{"formula": "(001) LiMn7Hg3 surface", "sg": "P-42_1m, tetragonal", "xc": "ML-r²SCAN", "vacuum work function [eV]": 3.7}
{"formula": "(001) LaYSc surface", "sg": "P4/nmm, tetragonal", "xc": "ML-r²SCAN", "vacuum work function [eV]": 2.8}